OsCuLaSi₂ (P1̄, No. 2); ML-DFT (r2SCAN); formation energy: -0.63 eV/atom
Si₀.₇₈₁₂₅Ge₀.₁₂₅Sn₀.₀₉₃₇₅/SiGe (40.625% Ge) heterojunction, (001) orientation, at the in-plane lattice constant of Si₀.₅Ge₀.₅; ML-HSE06 + spin-orbit coupling (remark: this method failed a lab check); valence band offset of Si₀.₇₈₁₂₅Ge₀.₁₂₅Sn₀.₀₉₃₇₅ with respect to Si₀.₅₉₃₇₅Ge₀.₄₀₆₂₅: 0.04 eV
UTlRbO₄ (I4mm, No. 107), (110) slab; ML-r2SCAN+rVV10; surface formation energy: 0.65 J m⁻²
a-Lu₂O₃-P₂O₅-Al₂O₃ (37 mol% P₂O₅ and 10 mol% Al₂O₃, balance Lu₂O₃); ML-r2SCAN+rVV10 (remark: a learned potential made the glass); volumetric mass density: 6.11 g/cc
SbAsS3 (Pna21); ML-DD-r2SCANH with spin-orbit coupling; predicted bandgap: 2.40 eV
1L-ZrSe₂/Nb(110); ML-r2SCAN+rVV10; rigid work of separation: 2.16 J m⁻²
orthorhombic InBr(110) covered by tetragonal TaO₂(100); ML-r2SCAN+rVV10 with HSE06 band edges (remark: this method failed a lab check); electron injection barrier: 0.44 eV
Cr₅O₁₀P₂ (P1̄, No. 2); ML-r2SCAN+U (remark: without LO-TO splitting); highest optical phonon frequency at Γ: 1125 cm^-1